Values estimated by a neural network.

| crystal | symmetry | method | remark | result |
|---|---|---|---|---|
| Sc2SnO5 | C2/c | ML-r2SCAN | - | static dielectric constant 14 |
| amorphous Ta0.5Tb0.5O1.71Sb0.19 on 4H-SiC | - | ML-r²SCAN with hybrid band edges | a learned potential made the glass; this method failed a lab check; 4f levels left out | electron barrier 0.1 eV |